Estimates for ideal, clean interfaces

Calculations on cubic HfO2(111) covered by VB(010) with ML-r²SCAN+rVV10 (remark: this method failed a lab check: work of separation) yield a work of separation (WoS) of 2.4 J/m^2.
Calculations on ZnTe(111)B covered by Zr3Al3C5(0001) with ML-r²SCAN+rVV10 (remark: this method failed a lab check: work of separation) yield a work of separation (WoS) of 1.2 J/m^2.
With ML-r²SCAN+rVV10, we obtain for V3Si(100) covered by LaZn5(0001) a work of separation (WoS) of 3.1 J/m^2.
Calculations on PdCoO2(01-15) covered by Ru(10-11) with ML-r²SCAN+rVV10 yield a work of separation (WoS) of 3.3 J/m^2.
With ML-r²SCAN+rVV10, we obtain for 1T'-MoTe2(001) covered by Ni(100) a work of separation (WoS) of 1.7 J/m^2.
Calculations on TaNi2(112) covered by V3Sb(100) with ML-r²SCAN+rVV10 yield a work of separation (WoS) of 4 J/m^2.
With ML-r²SCAN+rVV10, we obtain for Y3GaO6(110) covered by Sr3P2O8(01-12) a work of separation (WoS) of 1.6 J/m^2.
With ML-r²SCAN+rVV10, we obtain for SrMg2Bi2(0001) covered by BaMg2P2(0001) a work of separation (WoS) of 0.9 J/m^2.
Calculations on Li2PdO2(001) covered by Co2FeSi(110) with ML-r²SCAN+rVV10 (remark: this method failed a lab check: work of separation) yield a work of separation (WoS) of 1.1 J/m^2.
With ML-r²SCAN+rVV10, we obtain for NbIr(101) covered by LaCu2(10-11) a work of separation (WoS) of 2.9 J/m^2.
With ML-r²SCAN+rVV10, we obtain for Bi2Te3(0001) covered by RuO2(101) (remark: this method failed a lab check: work of separation) a work of separation (WoS) of 0.4 J/m^2.
Calculations on KErTe2(10-11) covered by RuAl(110) with ML-r²SCAN+rVV10 (remark: this method failed a lab check: work of separation) yield a work of separation (WoS) of 0.9 J/m^2.
With ML-r²SCAN+rVV10, we obtain for Sm2O2Te(101) covered by TiC(100) (remark: this method failed a lab check: work of separation) a work of separation (WoS) of 0.9 J/m^2.
With ML-r²SCAN+rVV10, we obtain for Ba2ZrS4(001) covered by MgSiN2(100) a work of separation (WoS) of 1.3 J/m^2.
Calculations on Li3N(11-20) covered by Ba2Bi2O5(100) with ML-r²SCAN+rVV10 yield a work of separation (WoS) of 1.1 J/m^2.
Calculations on Na(111) covered by NdB6(111) with ML-r²SCAN+rVV10 yield a work of separation (WoS) of 1 J/m^2.